These calculated values have been blurred a little, so none is exact

When the titanium-carbon pair (Ti_Al–C_N) in wurtzite aluminum nitride (No. 186) is calculated with approximate HSE06 hybrid DFT, the association energy (neutral defects, energy cost of separating the pair) is 3.31 eV. We ran approximate HSE06 hybrid DFT on the scandium-fluorine pair (Sc_Hf–F_O) in monoclinic ordered Hf0.5Zr0.5O2 (No. 7) (alloy with ordered site occupancy) and found that its association energy (F_O[+] + Sc_Hf[-] ⇌ (F_O-Sc_Hf)[0], energy cost of separating the pair) is 0.62 eV. When the gallium-gallium pair (Ga_In–Ga_In) in bixbyite indium sesquioxide is calculated with approximate HSE06 hybrid DFT, the association energy (Fermi level at the host's own trapped hole's level, energy cost of separating the pair) is 0.04 eV. We ran approximate HSE06 hybrid DFT on the hydrogen-silicon pair (H_i–Si_Zn) in zincite (zinc(II) oxide) and found that its association energy (Si_Zn[2+] + H_i[+] + 2 e⁻ ⇌ (Si_Zn-H_i)[+], energy cost of separating the pair) is -0.69 eV. When the vacancy-silver pair (Vac_Zn–Ag_Zn) in zinc-blende ZnS is calculated with approximate HSE06 hybrid DFT (remark: Ag_Zn–v_Zn can rearrange into a lower defect), the association energy (Fermi level in the middle of the gap, energy cost of separating the pair) is -0.85 eV. When the fluorine-yttrium pair (F_i–Y_Ca) in cubic calcium fluoride (No. 225) is calculated with approximate HSE06 hybrid DFT (remark: the host may rearrange around Y_Ca–F_i(-1)), the association energy (Y_Ca[0] + F_i[-] ⇌ (Y_Ca-F_i)[-], energy cost of separating the pair) is 0.16 eV. We ran approximate HSE06 hybrid DFT on the germanium-germanium pair (Ge_C–Ge_C) in diamond (carbon) and found that its association energy (neutral defects, energy cost of separating the pair) is -2.39 eV. We ran approximate HSE06 hybrid DFT on the hydrogen-chlorine pair (H_i–Cl_C) in 4H-silicon carbide and found that its association energy (Cl_C[0] + H_i[-] ⇌ (Cl_C-H_i)[-], energy cost of separating the pair) is 1.15 eV. When the hydrogen-cadmium pair (H_i–Cd_In) in zinc-blende indium(III) phosphide is calculated with approximate HSE06 hybrid DFT, the association energy (neutral defects, energy cost of separating the pair) is 2.24 eV. When the silicon-oxygen pair (Si_N–O_N) in beta-silicon nitride is calculated with approximate HSE06 hybrid DFT (remark: some electrons of O_N–Si_N(-4) may be the host's own; O_N–Si_N(-4) may not be converged; the host may rearrange around O_N(-3); some electrons of O_N(-3) may be the host's own), the association energy (O_N[3-] + Si_N[-] ⇌ (O_N-Si_N)[4-], energy cost of separating the pair) is 0.52 eV. We ran approximate HSE06 hybrid DFT on Ga on Sn's site next to N on O's site in rutile SnO2 (P42/mnm) (remark: Ga_Sn–N_O(+3) has rearranged away from the named sites; N_O(+4) may not be converged; the host may rearrange around N_O(+4)) and found that its association energy (Ga_Sn[-] + N_O[4+] ⇌ (Ga_Sn-N_O)[3+], energy cost of separating the pair) is 3.82 eV. We ran approximate HSE06 hybrid DFT on N on O's site next to Y on Hf's site in HfO2 (Pca21) and found that its association energy (N_O[2+] + Y_Hf[-] ⇌ (N_O-Y_Hf)[+], energy cost of separating the pair) is 0.61 eV. We ran approximate HSE06 hybrid DFT on N on O's site next to a vacancy of O in beta-Ga2O3 (C2/m) and found that its association energy (N_O[-] + Vac_O[0] ⇌ (N_O-Vac_O)[-], energy cost of separating the pair) is 0.31 eV. When C on Al's site next to Ca on Al's site in α-Al2O3 (R-3c) is calculated with approximate HSE06 hybrid DFT, the association energy (C_Al[+] + Ca_Al[0] ⇌ (C_Al-Ca_Al)[+], energy cost of separating the pair) is 1.05 eV. When the antimony-antimony pair (Sb_Ge–Sb_Ge) in diamond-cubic germanium is calculated with approximate HSE06 hybrid DFT, the association energy (Sb_Ge[+] + Sb_Ge[+] ⇌ (Sb_Ge-Sb_Ge)[2+], energy cost of separating the pair) is -0.44 eV. We ran approximate HSE06 hybrid DFT on the vacancy-phosphorus pair (Vac_Si–P_Si) in tetragonal zirconium orthosilicate (No. 141) (remark: P_Si–v_Si(+1) can rearrange into a lower defect; the host may rearrange around P_Si–v_Si(+1); P_Si–v_Si can rearrange into a lower defect; v_Si(0) can rearrange into a lower defect; the host may rearrange around v_Si(0); v_Si can rearrange into a lower defect) and found that its association energy (P_Si[+] + Vac_Si[0] ⇌ (P_Si-Vac_Si)[+], energy cost of separating the pair) is -0.33 eV. When the yttrium-gallium pair (Y_Zr–Ga_Zr) in monoclinic zirconium oxide is calculated with approximate HSE06 hybrid DFT (remark: the host may rearrange around Ga_Zr–Y_Zr(0); the host may rearrange around Ga_Zr(+1)), the association energy (Ga_Zr[+] + Y_Zr[-] ⇌ (Ga_Zr-Y_Zr)[0], energy cost of separating the pair) is 2.12 eV. When the silicon-magnesium pair (Si_B–Mg_B) in cubic boron nitride (No. 216) is calculated with approximate HSE06 hybrid DFT, the association energy (Fermi level in the middle of the gap, energy cost of separating the pair) is 1.26 eV. When F on O's site next to a vacancy of N in Si2N2O (Cmc21) is calculated with approximate HSE06 hybrid DFT (remark: F_O–v_N(0) can rearrange into a lower defect; F_O–v_N can rearrange into a lower defect; v_N can rearrange into a lower defect), the association energy (F_O[+] + Vac_N[-] ⇌ (F_O-Vac_N)[0], energy cost of separating the pair) is 1.74 eV. When the vacancy-germanium pair (Vac_O–Ge_Y) in cubic yttrium(III) oxide (No. 206) is calculated with approximate HSE06 hybrid DFT (remark: some electrons of Ge_Y(-3) may be the host's own), the association energy (Ge_Y[3-] + Vac_O[0] ⇌ (Ge_Y-Vac_O)[3-], energy cost of separating the pair) is 1.92 eV. We ran approximate HSE06 hybrid DFT on the hydrogen-germanium pair (H_i–Ge_Si) in α-quartz silicon dioxide (No. 154) and found that its association energy (neutral defects, energy cost of separating the pair) is 0.45 eV. We ran approximate HSE06 hybrid DFT on the silicon-aluminum pair (Si_Ga–Al_Zn) in monoclinic IGZO (No. 10) (alloy with ordered site occupancy) and found that its association energy (Fermi level at the conduction band minimum, energy cost of separating the pair) is -0.26 eV. We ran approximate HSE06 hybrid DFT on the platinum-germanium pair (Pt_Si–Ge_Si) in diamond cubic silicon (No. 227) and found that its association energy (Ge_Si[0] + Pt_Si[+] ⇌ (Ge_Si-Pt_Si)[+], energy cost of separating the pair) is -0.5 eV. We ran approximate HSE06 hybrid DFT on an oxygen divacancy (Vac_O–Vac_O) in cuprite (dicopper oxide) and found that its association energy (neutral defects, energy cost of separating the pair) is 0.1 eV. We ran approximate HSE06 hybrid DFT on the oxygen-arsenic pair (O_As–As_Ga) in zinc-blende gallium(III) arsenide and found that its association energy (Fermi level at the valence band maximum, energy cost of separating the pair) is 0.87 eV.